Output of a DFT surrogate

ML-r²SCAN run on ScAsF6 (space group R-3m) finished: hole effective mass along the c axis = 2.08 mₑ
ML-r²SCAN+U run on rhombohedral PbCaF6 (space group R-3) finished: electron effective mass along the c axis = 1.04 mₑ
ML-HSE06 + SOC run on junction between Ge1−xSnx (x = 0.0625) and Si1−xGex (x = 0.78125) (substrate: In0.375Ga0.625As(001)) finished: predicted band gap E_g of Ge0.9375Sn0.0625 = 0.334 eV
ML-r²SCAN run on tetragonal Sc2ZrCu9 (space group P4/mmm) finished: bulk modulus under hydrostatic loading = 128 GPa